Properties predicted by machine learning for real and hypothetical materials

ML-r²SCAN+rVV10 gives O and Se on each other's sites in Ge2SeO (space group P21/m) (charge: 0) a site-exchange energy for two neighboring atoms of 1.3 eV.
ML-r2SCAN predicts that Pd and Mg on each other's sites in Mg3Pd4Si (space group I4/mmm) (charge: 0) has a site-exchange energy for two neighboring atoms of 1.0 eV.